Sr2NiPt4Sb3 (P-4m2), (101) surface / ML-r2SCAN / work function φ 3.18 eV